| Formula | Theory | Remark | φBn [eV] |
|---|---|---|---|
| 1L-WSi₂N₄/Pd(111) interface | ML-r²SCAN+rVV10 with HSE06 band edges | this method failed a lab check | 1.34 |
| 1L-Sb₂Te₃/Mo(110) interface | ML-r²SCAN+rVV10 with HSE06 band edges | this method failed a lab check | -0.27 |
| 1L-BiOBr/Cu(111) interface | ML-r²SCAN+rVV10 with HSE06 band edges | this method failed a lab check | -0.41 |
| 1L-InSe/Cu(110) interface | ML-r²SCAN+rVV10 with HSE06 band edges | this method failed a lab check | 0.18 |
| 1L-BiOCl/Zn(10-10) interface | ML-r²SCAN+rVV10 with HSE06 band edges | this method failed a lab check | -0.22 |
| 1L-BiOCl/Pb(111) interface | ML-r²SCAN+rVV10 with HSE06 band edges | this method failed a lab check | -0.34 |
| 1L-WSe₂/TiN(100) interface | ML-r²SCAN+rVV10 with HSE06 band edges | this method failed a lab check | 0.20 |
| 1L-PdSe₂/Cu₃Au(111) interface | ML-r²SCAN+rVV10 with HSE06 band edges | this method failed a lab check | 0.86 |
| 1L-MoSe₂/TiSe₂ interface | ML-r²SCAN+rVV10 with HSE06 band edges | this method failed a lab check | 1.54 |
| monolayer MoSe2 on Mg(0001) | ML-r²SCAN+rVV10 with HSE06 band edges | this method failed a lab check | 0.54 |
| 1L-ZrS₃/Pd(110) interface | ML-r²SCAN+rVV10 with HSE06 band edges | this method failed a lab check | 0.47 |
| monolayer GaTe on TaN(110) | ML-r²SCAN+rVV10 with HSE06 band edges | this method failed a lab check | 0.66 |
| 1L-ZrS₃/In(001) interface | ML-r²SCAN+rVV10 with HSE06 band edges | this method failed a lab check | 0.07 |
| monolayer Bi2Te3 on Ru(10-11) | ML-r²SCAN+rVV10 with HSE06 band edges | this method failed a lab check | -0.60 |
| monolayer PtS2 on Co(10-10) | ML-r²SCAN+rVV10 with HSE06 band edges | this method failed a lab check | 1.31 |
| 1L-Bi₂Te₃/Sb(0001) interface | ML-r²SCAN+rVV10 with HSE06 band edges | this method failed a lab check | -0.66 |
| 1L-SnS/TaN(100) interface | ML-r²SCAN+rVV10 with HSE06 band edges | this method failed a lab check | 0.72 |
| monolayer antimonene on PtTe | ML-r²SCAN+rVV10 with HSE06 band edges | this method failed a lab check | 1.11 |
| monolayer MoSe2 on Pt(110) | ML-r²SCAN+rVV10 with HSE06 band edges | this method failed a lab check | 0.94 |
| 1L-MoSSe (Se side down)/RhTe₂ interface | ML-r²SCAN+rVV10 with HSE06 band edges | this method failed a lab check | 1.19 |
| 1L-MoSSe (S side down)/TiS₂ interface | ML-r²SCAN+rVV10 with HSE06 band edges | this method failed a lab check | 1.40 |
| 1L-PbI₂/Zn(10-10) interface | ML-r²SCAN+rVV10 with HSE06 band edges | this method failed a lab check | 0.01 |
| 1L-h-BN/Ni(100) interface | ML-r²SCAN+rVV10 with HSE06 band edges | this method failed a lab check | 2.19 |
| 1L-BiOBr/AuAl₂(111) interface | ML-r²SCAN+rVV10 with HSE06 band edges | this method failed a lab check | -0.49 |
| 1L-PtSe₂/Au(110) interface | ML-r²SCAN+rVV10 with HSE06 band edges | this method failed a lab check | 0.79 |
| monolayer α-In2Se3 (tetrahedral In down) on Os(0001) | ML-r²SCAN+rVV10 with HSE06 band edges | this method failed a lab check | 0.13 |
| 1L-MoSi₂N₄/Os(0001) interface | ML-r²SCAN+rVV10 with HSE06 band edges | this method failed a lab check | 0.99 |
| 1L-phosphorene/ZrSiSe interface | ML-r²SCAN+rVV10 with HSE06 band edges | this method failed a lab check | 0.95 |
| 1L-ZrSe₂/Pt₃Sn(111) interface | ML-r²SCAN+rVV10 with HSE06 band edges | this method failed a lab check | 0.33 |
| 1L-ZrS₃/Au(100) interface | ML-r²SCAN+rVV10 with HSE06 band edges | this method failed a lab check | 0.17 |
| 1L-MoTe₂/Ta(100) interface | ML-r²SCAN+rVV10 with HSE06 band edges | this method failed a lab check | 0.67 |
| monolayer PtTe2 on TiTe2 | ML-r²SCAN+rVV10 with HSE06 band edges | this method failed a lab check | 0.84 |